The following values are all machine-learning estimates of the named functional's results, rather than calculations or measurements. Some random noise has been added.

System: a layer of Ni(111) on a substrate of ilmenite-type ZnTiO3(0001) with Cr at 4.5 atoms per nm² sandwiched between them (remark: this method failed a lab check: a work of adhesion's change between two substrates); functional: ML-r2SCAN+rVV10; relaxed separation energy per unit area: 2.5 J/m2.
We report the ML-HSE06 neutral-pair binding energy for a complex of the Ru_i defect and a substitutional As atom at nearest-neighbour separation in silicon as 0.2 eV.
With exchange and correlation described by ML-r2SCAN, the interfacial segregation energy for an extra vanadium atom between lattice sites at the junction of Mo and SiGe(110) (remark: an idealized interface) is about -2.4 eV.
The neutral-pair binding energy for a defect pair in CaF2 with substitutional Cu on the Ca site next to vanadium substituting for Ca, according to ML-HSE06, is about 6.0 eV.
The short answer is that the ML-HSE06 vacancy-dopant cluster binding energy (amount by which the neutral cluster lies below all its isolated neutral parts) for the P3AsV cluster in germanium is 5.93 eV.
If you need the interfacial segregation energy for a substitutional B atom sitting between the Hf5Ge3 film and the Si(110) surface (remark: an idealized interface), ML-r2SCAN gives -1.6 eV.
The value we adopt for the ML-r2SCAN film-substrate work of separation (including relaxation, with the impurity remaining on the surface where it is more stable) of the Ag(001)-on-rock salt-type TaN(110) interface carrying 3.7 atoms/nm² of O (remark: not checked against measurements) is 0.9 J/m2.
Estimated neutral-pair binding energy for a complex of the La_Si substitutional defect and interstitial Ru at nearest-neighbour separation in 3C-SiC (ML-HSE06): about 2.56 eV.
For the segregation energy per dopant atom for an interface between Pb and Si(001) containing Bi substituting for Si (remark: an idealized interface), the ML-r2SCAN value is -2.1 eV.
ML-HSE06 pair binding energy (energy of the isolated neutral defects minus that of the neutral pair) for SiGe, ordered as zinc blende (the real alloy is random) containing the B interstitial and La occupying one Si site as nearest neighbours: 2.50 eV.
